# Neural-network predictions for known or invented materials (not calculations)

We ran ML-r2SCAN+rVV10 on Sr₂Si₂Sb₄Rh₄Au (#70) and found that its K_0 is 104 GPa. When S-site As (AsS) in Rb₂S₂ (rubidium disulfide) (#189) is calculated with ML-HSE06 (remark: further charges may be stable), the E(0/−) - E_VBM is 2.08 eV. When monolayer PdSe2 on AuAl2(111) is calculated with ML-r2SCAN+rVV10 with HSE06 band edges (remark: this method failed a lab check), the Schottky barrier to the conduction band is 0.93 eV. When the a-SiO₂/a-HfO₂ interface with Pa–In oxide interlayer (cation ratio 75:25) is calculated with ML-r2SCAN (remark: a learned potential made the glass; this method failed a lab check; the HfO2 is largely crystalline), the V_th shift is -0.175 V.